Within ML-r²SCAN, Pt2Cu4Al7 (Pca21) is found to have a colour CIELAB (L*) of 81.5.